Crystal, Symmetry, Case, Theory, Remark, Ionization energy [eV]
TlAgMn3Te4 (103), P4/mmm, from the bulk band edges, ML-HSE06, -, 5.17
In2Sb3F9 (10-1), Cm, from the bulk band edges, ML-r2SCAN, -, 5.57
Lu3ZnBi3S10 (102), I-42m, from the bulk band edges, ML-HSE06, -, 6.12
BiIn3Te6 (10-11), P-31m, from the bulk band edges, ML-HSE06, -, 5.52
Sr3GeO5 (112), I4/mcm, from the bulk band edges, ML-r2SCAN, -, 2.71
Mg2CdTeS2 (310), Cmc2_1, from the bulk band edges, ML-HSE06, -, 6.62
BiIn2SbO8 (100), Cmmm, from the bulk band edges, ML-HSE06, -, 8.54
Dy2O3, P42/nmc, "(201) surface, from the bulk band edges", ML-r2SCAN, 4f levels left out, 5.91